Crystal & Theory & Remark & Electron barrier from the first layer into the second [eV] \\
\hline
In0.25Ga0.75As/Al0.0625Ga0.9375As0.75P0.25 on GaAs(001) & ML-HSE06 + SOC & this method failed a lab check & 0.41 \\
Hg$_{0.375}$Cd$_{0.125}$Mg$_{0.5}$Te/CdSeTe (25% Te) interface grown on CdTe(001) & ML-HSE06 + SOC & this method failed a lab check & -0.48 \\
In$_{0.25}$Al$_{0.75}$As$_{0.1875}$P$_{0.8125}$/GaAsSb (18.75% Sb) interface grown on GaAs(110) & ML-HSE06 + SOC & this method failed a lab check & 0.00 \\
InPSb (56.25% Sb)/In$_{0.25}$Al$_{0.75}$As$_{0.1875}$Sb$_{0.8125}$ interface grown on GaSb(001) & ML-HSE06 + SOC & this method failed a lab check & 0.90 \\
InAs/Hg0.5625Zn0.4375S0.6875Se0.3125 on In0.375Al0.625As(001) & ML-HSE06 + SOC & this method failed a lab check & -0.12 \\
SiGe (18.75% Ge)/GaAsSb (25% Sb) interface grown on Ge(110) & ML-HSE06 + SOC & this method failed a lab check & 0.34 \\
InAlAs (93.75% In)/In$_{0.5625}$Ga$_{0.4375}$As$_{0.8125}$Sb$_{0.1875}$ interface grown on InAs(001) & ML-HSE06 + SOC & this method failed a lab check & 0.03 \\
Si/In$_{0.25}$Al$_{0.375}$Ga$_{0.375}$As interface grown on AlAs$_{0.4375}$Sb$_{0.5625}$(001) & ML-HSE06 + SOC & this method failed a lab check & 0.61 \\
In$_{0.1875}$Al$_{0.125}$Ga$_{0.6875}$As/ZnMgS (43.75% Zn) interface grown on GaAs$_{0.4375}$P$_{0.5625}$(001) & ML-HSE06 + SOC & this method failed a lab check & 0.31 \\
In$_{0.3125}$Ga$_{0.6875}$As$_{0.8125}$P$_{0.1875}$/In$_{0.4375}$Al$_{0.5625}$As$_{0.4375}$P$_{0.5625}$ interface grown on InP(001) & ML-HSE06 + SOC & this method failed a lab check & 0.59 \\
Al0.5625Ga0.4375As/In0.375Al0.4375Ga0.1875P on GaAs(001) & ML-HSE06 + SOC & this method failed a lab check & -0.23 \\
InAs/In$_{0.3125}$Al$_{0.4375}$Ga$_{0.25}$Sb interface grown on GaSb(001) & ML-HSE06 + SOC & this method failed a lab check & 1.27 \\
GaAs0.3125Sb0.6875/In0.25Al0.75As0.1875Sb0.8125 on GaSb(001) & ML-HSE06 + SOC & this method failed a lab check & 0.80 \\
AlGaP (31.25% Al)/GaP interface grown on Al$_{0.25}$Ga$_{0.75}$P(001) & ML-HSE06 + SOC & this method failed a lab check & 0.17 \\
In0.9375Al0.0625As0.375P0.625/InAs0.3125P0.6875 on InP(001) & ML-HSE06 + SOC & this method failed a lab check & -0.05 \\
In$_{0.5625}$Al$_{0.4375}$As$_{0.5625}$Sb$_{0.4375}$/Al$_{0.9375}$Ga$_{0.0625}$As$_{0.4375}$Sb$_{0.5625}$ interface grown on InAs(001) & ML-HSE06 + SOC & this method failed a lab check & 0.34 \\
In$_{0.875}$Al$_{0.125}$As$_{0.25}$P$_{0.75}$/Al$_{0.625}$Ga$_{0.375}$As$_{0.5625}$Sb$_{0.4375}$ interface grown on InAs(001) & ML-HSE06 + SOC & this method failed a lab check & 0.56 \\
SiGe (68.75% Ge)/MgSSe (31.25% Se) interface grown on Si$_{0.75}$Ge$_{0.25}$(001) & ML-HSE06 + SOC & this method failed a lab check & 0.27 \\
Si/GeSn (9.375% Sn) interface grown on Si(001) & ML-HSE06 + SOC & this method failed a lab check & 0.30 \\
Hg0.4375Zn0.0625Cd0.5Te/In0.625Al0.125Ga0.25As on In0.5625Al0.4375As(001) & ML-HSE06 + SOC & this method failed a lab check & -0.25 \\
Hg$_{0.125}$Mg$_{0.875}$S$_{0.1875}$Se$_{0.5}$Te$_{0.3125}$/In$_{0.875}$Al$_{0.125}$As$_{0.6875}$P$_{0.3125}$ interface grown on InAs(001) & ML-HSE06 + SOC & this method failed a lab check & -0.70 \\
In$_{0.25}$Al$_{0.0625}$Ga$_{0.6875}$As$_{0.5}$P$_{0.5}$/AlGaAs (12.5% Al) interface grown on InP(001) & ML-HSE06 + SOC & this method failed a lab check & -0.07 \\
In0.1875Al0.0625Ga0.75As/Al0.6875Ga0.3125As on Si0.03125Ge0.96875(001) & ML-HSE06 + SOC & this method failed a lab check & 0.39 \\
GaAsSb (43.75% Sb)/InGaAs (25% In) interface grown on GaAs$_{0.5}$Sb$_{0.5}$(001) & ML-HSE06 + SOC & this method failed a lab check & -0.35 \\